Machine-learning estimates, not calculations

Formula & Space group & Case & Functional & Remark & Result \\
\hline
monoclinic ZrO2 & - & As on Zr's site next to Ba on Zr's site & ML-HSE06 & shallow levels aren't counted & +1/-1 thermodynamic level below the CBM 3.66 eV \\
bulk 2H-WS2 & - & magnesium substituting for tungsten next to titanium substituting for tungsten & estimated HSE06 & shallow levels aren't counted & thermodynamic -2/-3 level above the valence band 1.29 eV \\
anatase TiO2 & I41/amd & interstitial F atom adjacent to a single Li interstitial & ML-predicted HSE06 & - & charge-conserving binding energy for F_i(+1) + Li_i(+1) → F_i–Li_i(+2) 0.15 eV \\
β-Si3N4 & - & V_N-O_i pair & ML-predicted HSE06 & - & binding energy (positive if they attract) (v_N(+1) + O_i(+1) → v_N–O_i(+2)) 3.03 eV \\
CaF2 & Fm-3m & S(i), q = +2, fluorite-type & surrogate r2SCAN & - & migration barrier 1.2 eV \\
Y2O3 & Ia-3 & vacancy-mediated lutetium diffusion, bixbyite, on Y's site, paired with a vacancy of Y, charge -3 & ML-estimated HSE06 & - & migration barrier 2.92 eV \\
α-quartz GeO2 & P3121 & N on O's site next to Te on O's site & ML-HSE06 & - & binding energy, neutral complex from neutral partners 0.58 eV \\
Hf0.5Zr0.5O2 in hafnia's polar orthorhombic form, with Hf and Zr in alternate (001) planes & - & Fe in place of one Hf atom paired with an extra, interstitial O atom & estimated HSE06 & - & binding energy for E_F pinned at mid-gap 0.05 eV \\
SiC & F-43m & migration of interstitial As, 3C, charge +2 & ML-estimated HSE06 & - & kinetic barrier to long-range diffusion 2.75 eV \\
bixbyite In2O3 & - & hafnium replacing an indium atom next to an Y_In substitution & ML-predicted HSE06 & - & reaction energy gain for Hf_In(+1) + Y_In(0) → Hf_In–Y_In(+1) 0.07 eV \\
WSe2 & P63/mmc & -1 state of As(i), bulk 2H & estimated r2SCAN & - & migration energy 1.13 eV \\
orthorhombic Si2N2O & - & mobile interstitial Sn with charge +2 & ML-HSE06 & - & rate-limiting migration barrier 0.95 eV \\
diamond cubic Si & Fd-3m & nearest-neighbour pair of the C-on-Si substitution and substitutional P on the Si site & ML-estimated HSE06 & - & fixed-charge binding energy (q = -1) 0.17 eV \\
zinc-blende GaAs & F-43m & O_As-Se_As complex & surrogate HSE06 & shallow levels aren't counted & transition level above valence band (+2/0) 0.54 eV \\
fluorite CeO2 & - & one Ce atom in an interstitial position next to the C_Ce substitutional defect & ML-estimated HSE06 & shallow levels aren't counted & ε(+1/-1) above the valence band maximum 2.78 eV \\
bulk 2H-MoS2 & - & nearest-neighbour pair of As occupying one S site and Zn occupying one Mo site & ML-HSE06 & shallow levels aren't counted & transition level above valence band (+1/0) 0.07 eV \\
crystalline InGaZnO4, with Ga and Zn ordered in rows & - & Ta substituting for In adjacent to the Te-on-O substitution & ML-estimated HSE06 & shallow levels aren't counted & ε(+6/+4) above the valence band maximum 0.07 eV \\
tetragonal SnO & - & complex of interstitial Cu and interstitial Mn & estimated HSE06 & - & binding energy of the neutral pair 0.17 eV \\
monoclinic HfO2 & P21/c & interstitial oxygen beside substitutional aluminum on the hafnium sublattice & surrogate HSE06 & - & binding energy of the -1 complex 0.63 eV \\
diamond (C) & - & In_C-K_i pair & surrogate HSE06 & - & binding energy of the pair in charge state +1 0.86 eV \\
zinc-blende GaSb & - & interstitial Mn, q = +2 & estimated HSE06 & - & hopping barrier for long-range diffusion 0.7 eV \\
α-Al2O3 & - & first-neighbour pair formed by N substituting for O and a single Mn atom replacing Al & ML-estimated HSE06 & shallow levels aren't counted & +1/0 ionization level above the VBM 2.17 eV \\
Rh & Fm-3m & N_Rh bound to a nearest-neighbour Rh vacancy, fcc & estimated r2SCAN & - & migration barrier 1.33 eV \\
wurtzite AlN & P63mc & Sc on Al's site next to Se on N's site & estimated HSE06 & shallow levels aren't counted & CBM-referenced depth of ε(+1/0) 0.67 eV \\
SrTiO3 & I4/mcm & +3 state of Nb interstitial, tetragonal & estimated r2SCAN & - & hopping barrier for long-range diffusion 2.01 eV \\
β-Ga2O3 & C2/m & Al_Ga-Ba_Ga pair & ML-HSE06 & shallow levels aren't counted & (0/-1) level measured from the valence band maximum 1.31 eV \\
wurtzite GaN & P63mc & nearest-neighbor pair of Na in place of one Ga atom and substitutional Li on the Ga sublattice & ML-HSE06 & shallow levels aren't counted & -2/-3 thermodynamic level (from VBM) 1.69 eV \\
rock-salt MgO & - & I on the O site paired with Sc on the Mg site & ML-predicted HSE06 & - & energy lowering upon pairing, I_O(+1) + Sc_Mg(0) → I_O–Sc_Mg(+1) 0.38 eV \\
zinc-blende InP & F-43m & indium atom at an interstitial site beside a sulfur atom occupying a phosphorus site & ML-estimated HSE06 & shallow levels aren't counted & position of the +1/0 level above the VBM 1.26 eV \\
ZnO & P63mc & +1 state of diffusing Fe interstitials, wurtzite & ML-r2SCAN & - & migration barrier 0.46 eV \\
SiGe, ordered as zinc blende (the real alloy is random) & - & Sn occupying one Ge site immediately neighbouring the Al-on-Ge substitution & ML-estimated HSE06 & - & binding energy at E_F = the valence band's top 0 eV \\
zinc-blende GaP & - & La at a Ga site next to a Ga vacancy & surrogate HSE06 & shallow levels aren't counted & ε(-2/-3) above the valence band maximum 1.19 eV \\